Estimates, from a fitted model

In O12 Rb1 Te2 V3, ML-estimated forbidden gap is 1.86 eV.
IIRC the ML-estimated band gap of MgAu2Se4 (magnesium gold selenide) [Fd-3m] is around 2.66 eV.
props['Br5 H3 O2 Si2 (P-1)']['ML-estimated band gap'] = '5.28 eV'
Hi all, just a reminder that the ML-estimated band gap of HfS1.42Se0.58 (space group P-3m1) is 1.87 electron volts.